| Formula | Method | Remark | Work of separation [J/m²] |
|---|---|---|---|
| Os(0001)/MoSi-terminated Mo3Si(001) | ML-r²SCAN+rVV10 | this method failed a lab check | 4.77 |
| Y(0001)/LiNbO3(11−20) | ML-r²SCAN+rVV10 | this method failed a lab check | 2.92 |
| Cu(001) on Al-ended Ti2AlC(0001) (211 MAX structure) | ML-r²SCAN+rVV10 | this method failed a lab check | 3.42 |
| Pd(111)/TiC(001) | ML-r²SCAN+rVV10 | this method failed a lab check | 3.21 |
| Al(001) on B-ended TiB2(0001) (aluminium diboride structure) | ML-r²SCAN+rVV10 | this method failed a lab check | 3.62 |
| Pd(001)/B-terminated Ta2B(001) | ML-r²SCAN+rVV10 | this method failed a lab check | 4.90 |
| Na(110) on AlN(11−20) (wurtzite structure) | ML-r²SCAN+rVV10 | this method failed a lab check | 0.71 |
| Ca(111)/ZrSi(210) | ML-r²SCAN+rVV10 | this method failed a lab check | 1.75 |
| Ni(001) on MgO(110) (rock salt structure) | ML-r²SCAN+rVV10 | this method failed a lab check | 2.26 |
| Fe(110)/Ti-terminated Ti2AlC(0001) | ML-r²SCAN+rVV10 | this method failed a lab check | 4.91 |
| Ta(110)/LaAlO3(10−10) | ML-r²SCAN+rVV10 | this method failed a lab check | 1.84 |
| Bi(0001)/NiSi2(110) | ML-r²SCAN+rVV10 | this method failed a lab check | 0.74 |
| Co(0001)/NaTaO3(010) | ML-r²SCAN+rVV10 | this method failed a lab check | 0.72 |
| Au(111)/TiSi(210) | ML-r²SCAN+rVV10 | this method failed a lab check | 2.51 |
| Pt(001) on V-ended SrVO3(001) (cubic perovskite structure) | ML-r²SCAN+rVV10 | this method failed a lab check | 1.68 |
| In(101)/ZnTiO3(10−14) | ML-r²SCAN+rVV10 | this method failed a lab check | 0.58 |
| Re(0001)/TiC(001) | ML-r²SCAN+rVV10 | this method failed a lab check | 3.80 |
| Fe(110)/HfGeO4(001) | ML-r²SCAN+rVV10 | this method failed a lab check | 1.80 |
| Pb(001)/KCl(110) | ML-r²SCAN+rVV10 | this method failed a lab check | 0.22 |
| TiAl(101)/Co-terminated CoSi(111) | ML-r²SCAN+rVV10 | this method failed a lab check | 3.70 |
| Na(110)/SnO2-terminated BaSnO3(001) | ML-r²SCAN+rVV10 | this method failed a lab check | 1.66 |
| Co(0001)/Mg-terminated MgB2(0001) | ML-r²SCAN+rVV10 | this method failed a lab check | 3.25 |
| Al(111)/CaSnO3(001) | ML-r²SCAN+rVV10 | this method failed a lab check | 2.13 |
| Au(001)/YVO4(110) | ML-r²SCAN+rVV10 | this method failed a lab check | 0.54 |
| Au(111) on ThO2(111) (fluorite structure) | ML-r²SCAN+rVV10 | this method failed a lab check | 0.76 |
| Nb(110)/Li-terminated LiAlO2(101) | ML-r²SCAN+rVV10 | this method failed a lab check | 1.16 |
| Ni(111)/Ta-terminated Ta2N(0001) | ML-r²SCAN+rVV10 | this method failed a lab check | 5.75 |
| Co(0001)/Ti-terminated Ti5Si3(10−11) | ML-r²SCAN+rVV10 | this method failed a lab check | 3.94 |
| V(110)/ZrO2-terminated BaZrO3(001) | ML-r²SCAN+rVV10 | this method failed a lab check | 1.97 |
| Ni(111)/B-terminated Mo2B(001) | ML-r²SCAN+rVV10 | this method failed a lab check | 4.67 |
| Na(110)/MoSi2(110) | ML-r²SCAN+rVV10 | this method failed a lab check | 1.18 |
| TiAl(101)/K-terminated KMgF3(001) | ML-r²SCAN+rVV10 | this method failed a lab check | 0.36 |